Estimates, from a fitted model

ML-estimated forbidden gap [electron volts]:
K2Eu0.8Be3.2Ga4O11: 3.79
Rb3Cd2Cl7: 4.88
Cs2DyAg3Se4: 1.83
Dy2MnPdO5: 1.52
Al0.5TlIn0.5Se2: 1.59
HoLiS2: 3.50
IrSi0.96Sb0.04B6: 1.65
RbSmCdSe3: 2.43
Ba2O6SSr: 5.26
Fe0.9Co0.1MnCl6: 1.80
Hf0.26Ti0.74Se2: 0.11
SrVNO2: 1.78
Gd3BeGeP5: 0.94
Tb4S3O4: 2.50
GaH6C2SeF0.15Cl2.85 (Pbcm): 3.81
Ca3F4O5Ti2: 3.57
Zr0.99Ge0.01S2: 1.82
CsK(AsSe4)2: 1.90
SrCO2: 4.02
CuCr0.14Sn1.86O4: 2.01
Tl2AlGaSe4: 1.72
Pb0.16Ba3.84Ge3S9Cl2: 2.81
Ba3Mg3TiSn3S14: 2.09
As0.95N0.05: 0.73